Estimated by a model fitted to DFT

surrogate r2SCAN+rVV10 run on hexagonal YB2(10-11)/TiSi2-type RuAl2(001) junction (remark: this method failed a lab check: work of separation) finished: work of separation = 2.6 J/m²
surrogate r2SCAN+rVV10 run on tetragonal ZrH2(101)/rhombohedral ScAlCO(01-12) junction (remark: this method failed a lab check: work of separation) finished: work of separation = 1.2 J/m²
surrogate r2SCAN+rVV10 run on cubic Nb3Sn(110)/rhombohedral Sr3P2O8(01-12) junction (remark: this method failed a lab check: work of separation) finished: work of separation = 1.5 J/m²
surrogate r2SCAN+rVV10 run on W(110) bonded to paratellurite-type TeO2(101) (remark: this method failed a lab check: a work of adhesion's change between two substrates) finished: work of separation = 2.9 J/m²
surrogate r2SCAN+rVV10 run on L12 NbIr3(100)/A15 Nb3Au(100) junction finished: work of separation = 5.2 J/m²
surrogate r2SCAN+rVV10 run on D03 Fe3Si(111)/thortveitite-type Lu2Si2O7(110) junction (remark: this method failed a lab check: work of separation) finished: work of separation = 1.8 J/m²
surrogate r2SCAN+rVV10 run on cubic ScSb(100)/cubic YNiBi(100) junction (remark: this method failed a lab check: work of separation) finished: work of separation = 1.5 J/m²
surrogate r2SCAN+rVV10 run on bcc Na(110)/cubic Pd3Sn(100) junction finished: work of separation = 1.8 J/m²
surrogate r2SCAN+rVV10 run on orthorhombic antiperovskite Sr3SiO(100)/cubic antiperovskite K3AuO(110) junction finished: work of separation = 1.3 J/m²
surrogate r2SCAN+rVV10 run on P-3m1 Sb2Te(0001) on P6/mmm LaCu2(10-10) finished: work of separation = 2.2 J/m²
surrogate r2SCAN+rVV10 run on orthorhombic PtGe2(110)/orthorhombic Ag2BaSnSe4(010) junction (remark: this method failed a lab check: work of separation) finished: work of separation = 0.7 J/m²
surrogate r2SCAN+rVV10 run on P6/mmm CoSn(0001) on P63/mmc TlInS2(0001) (remark: this method failed a lab check: work of separation) finished: work of separation = 0.8 J/m²
surrogate r2SCAN+rVV10 run on trigonal Zr5Te6(11-20)/1T-PtTe2(0001) junction finished: work of separation = 0.9 J/m²
surrogate r2SCAN+rVV10 run on tetragonal FePt(101)/tetragonal TiAl3(001) junction finished: work of separation = 4.1 J/m²
surrogate r2SCAN+rVV10 run on cubic ZrRu(100)/rhombohedral Ni3Se2(10-11) junction finished: work of separation = 3.1 J/m²
surrogate r2SCAN+rVV10 run on Sr(001) bonded to rock salt-type ScN(001) (remark: this method failed its lab check) finished: work of separation = 0.8 J/m²
surrogate r2SCAN+rVV10 run on P-3m1 Ta2C(0001) on Cmcm NbB(111) finished: work of separation = 5.3 J/m²
surrogate r2SCAN+rVV10 run on cubic Nb3Pt(111)/rhombohedral Bi4Se3(0001) junction finished: work of separation = 3 J/m²
surrogate r2SCAN+rVV10 run on P3121 GaPO4(10-10) on Pnnm FeP2(010) finished: work of separation = 0.8 J/m²
surrogate r2SCAN+rVV10 run on monoclinic TiS3(10-1)/SiC(110) [F-43m] junction finished: work of separation = 1.2 J/m²
surrogate r2SCAN+rVV10 run on cubic InSb(100)/orthorhombic Ag2GeS3(110) junction finished: work of separation = 0.9 J/m²
surrogate r2SCAN+rVV10 run on I41/amd CaCrO4(100) on R-3m Ge4As2Te7(0001) finished: work of separation = 0.3 J/m²
surrogate r2SCAN+rVV10 run on Tl(0001) bonded to MoN-terminated δ-MoN-type MoN(11−20) (remark: this method has passed no lab check, and failed one on pairs that react) finished: work of separation = 1.5 J/m²
surrogate r2SCAN+rVV10 run on NaTl-type LiGa(111)/tetragonal Y2BiO2(101) junction finished: work of separation = 1.3 J/m²